To the reader: each result here is what a machine-learned model estimates the named functional would give, not a calculation or measurement. Some random noise has been added.

The value we adopt for the ML-estimated HSE06 capture energy (drop in energy on adding one neutral interstitial to the neutral cluster) of the complex formed when a single Zn interstitial joins a vacancy with four Te on neighbouring lattice sites in Si is 0.5 eV.
The ML-estimated HSE06 number for the binding energy (neutral pair relative to its separate neutral parts, positive if bound) of the nearest-neighbour configuration of substitutional Ag on the Ge site and a single Zr interstitial in SiGe is 2.00 eV.
Density functional theory with ML-estimated HSE06 puts the complex binding energy (sum of the two neutral formation energies minus that of the neutral pair) for the O interstitial with a single Na atom replacing Si as its nearest neighbour in silicon at 1.7 eV.
The entry for SiGe, ordered as zinc blende (the real alloy is random) with substitutional Ni on the Si site sitting right next to B on the Ge sublattice records the ML-estimated HSE06 pair stabilization energy (energy saved by combining two neutral defects into a neutral complex) as 0.0 eV.
Result for Fe substituting for Ge and one Cr atom in an interstitial position in adjacent positions in the SiGe, ordered as zinc blende (the real alloy is random) lattice, ML-estimated HSE06 level, neutral complex binding energy: 2.0 eV.
